ML estimates for materials that may not exist (not simulated directly):

CoSbTh in F$\bar{4}$3m, No. 216, at 300 K by ML-r²SCAN+rVV10 → monoisotopic lattice thermal conductivity 5 W m-1 K-1
C$_{7}$H$_{7}$BrSe in P31c, No. 159 by ML-r²SCAN+rVV10 → conduction-band effective mass 2.7 m0
amorphous Ge41Ga33Ti26 by ML-r²SCAN+rVV10 (remark: a learned potential made the glass) → elastic modulus 93 GPa
AlBeN$_{4}$PZn in Pc, No. 7 by ML-r²SCAN → conduction-band effective mass 0.4 m0
AlCs$_{3}$S$_{3}$ in P2$_{1}$/c, No. 14 by ML-HSE06 → clamped-ion dielectric permittivity ε(∞) 3.4
AgAl$_{2}$La$_{6}$ in Immm, No. 71 by ML-r²SCAN → plasma frequency 1.6 eV
Nb$_{2}$AlC on β-Ga$_{2}$O$_{3}$($\bar{2}$01) by ML-r²SCAN with HSE06 band edges (remark: this method failed a lab check) → electron Schottky barrier -0.2 eV
cubic SrN$_{2}$O$_{6}$(100) on top of tetragonal Cu$_{2}$HgGeS$_{4}$(103) by ML-r²SCAN+rVV10 with HSE06 band edges → valence band offset (SrN$_{2}$O$_{6}$ relative to Cu$_{2}$HgGeS$_{4}$) -3.9 eV
Ni(111) on YOF(0001) (rhombohedral oxyfluoride structure) by ML-r²SCAN+rVV10 (remark: this method failed a lab check) → interface separation energy 0.6 J/m^2
NbAs (niobium arsenide) in I4$_{1}$md, No. 109, neutral $\mathrm{Va_{Nb}}$, Nb-rich by ML-r²SCAN → E$_{form}$ 3.8 eV
glassy AlHfZrO$_{x}$ (Al:Hf:Zr = 43:41:16) by ML-r²SCAN (remark: a learned potential made the glass) → static dielectric constant ε$_{0}$ 16
amorphous In82Ge14Nb4 oxide by ML-r²SCAN+rVV10 (remark: a learned potential made the glass) → energy of formation -1.8 eV per atom